Within ML-r2SCAN+rVV10, BaF2(111) covered by Co(0001) (remark: this method failed a lab check) is found to have a work of separation of 0.5 J m-2.
gold in iridium at 700 K was studied in ML-DFT (r2SCAN), where its ΔG_seg (bulk → GB) equals -0.7 eV.
Within ML-r2SCAN+rVV10, amorphous 86.5SnO2–9.4WO3–4.2Al2O3 (mol%) (remark: a learned potential made the glass) is found to have a formation energy E_f of -1.9 eV atom⁻¹.
Within ML-DFT (r2SCAN), Sc2Mo3GeB2 (space group I-42m) is found to have a shear modulus of 103 GPa.
the a-HfO2–crystalline Hf3Mn interface was studied in ML-DFT (r2SCAN) (remark: a learned potential made the glass), where its unrelaxed work of adhesion equals 4.0 J m-2.
1L phosphorene in contact with Ti(0001) was studied in ML-r2SCAN+rVV10 with HSE06 band edges (remark: this method failed a lab check), where its electron Schottky barrier equals 0.8 eV.
Within ML-r2SCAN+rVV10, amorphous Hf0.52Ba0.38La0.1O0.753N0.545 (remark: a learned potential made the glass) is found to have a Young's modulus of 73 GPa.
Within ML-DFT (r2SCAN), the (20-23) surface of Ta2CuC (space group P63/mmc) is found to have a ΔE_NH2* (r2SCAN) of -1.7 eV.
Within ML-DFT (r2SCAN), NaS2Tm (space group #166) is found to have an electron effective mass m* of 0.5 m_0.
Within an ML model of a learned potential, amorphous As18Si10Se40S32 is found to have a ρ_mass of 3.2 g/cm^3.
Within ML-r2SCAN+D3, amorphous Sb17Ge9Se74 (remark: a learned potential made the glass) is found to have an estimated energy gap excluding band tails of 1.3 eV.
Within ML-DFT (r2SCAN), Ca2MoN3 (space group P-1) is found to have a mh* of 2.5 m_0.